Crystal	Symmetry	Method	Remark	Result
La0.5Bi0.5Ga0.25Sc0.75O3/NaTa0.5Sb0.5O3 on K0.5Ag0.5TaO3(001)	-	an ML model of a dielectric-dependent hybrid+SOC	this method failed a lab check	conduction-band edge of NaTa0.5Sb0.5O3 above that of La0.5Bi0.5Ga0.25Sc0.75O3 -0.13 eV
BaGeSr	Pnma	ML-DFT (r2SCAN)	-	high-frequency dielectric constant ε∞ (r2SCAN) 15.2
Mo58Cu25Al17 glass	-	ML-DFT (r2SCAN)	a learned potential made the glass	mass density 8.57 g cm⁻³
P-3m1 Ba5Nb4O15(0001) on I4/mmm Na2HgO2(001)	-	ML-r2SCAN+rVV10 with HSE06 band edges	-	valence-band edge of Ba5Nb4O15 above that of Na2HgO2 -1.31 eV